compound & space group & system & method & energy to exchange two nearby atoms [eV] \\
\hline
ZrTi5N5 & Cm, monoclinic & titanium–zirconium anti-site defect pair, charge: 0 & ML-r2SCAN meta-GGA & -0.21 \\
Pd3Sn & P-1, triclinic & palladium–tin anti-site defect pair, charge: 0 & ML-r2SCAN meta-GGA & 1.57 \\
CdTa2(P2O7)3 & P21/c, monoclinic & tantalum–cadmium anti-site defect pair, charge: 0 & ML-r2SCAN meta-GGA & 2.15 \\
Y3LuGe4O14 & P-1, triclinic & lutetium–germanium anti-site defect pair, charge: 0 & ML-r²SCAN+U & 2.69 \\
Pt3RuO8 & Immm, orthorhombic & ruthenium–platinum anti-site defect pair, charge: 0 & ML-r2SCAN meta-GGA & -0.06 \\
Ag2Ni(TaO3)4 & P-1 & Ag and Ni on each other's sites, charge: 0 & ML-r2SCAN meta-GGA & 1.38 \\
HfTiInC & P63mc, hexagonal & hafnium–titanium anti-site defect pair, charge: 0 & ML-r2SCAN meta-GGA & 0.36 \\
ScZrS3 & P21/m, monoclinic & sulfur–zirconium anti-site defect pair, charge: 0 & ML-r2SCAN meta-GGA & 6.12 \\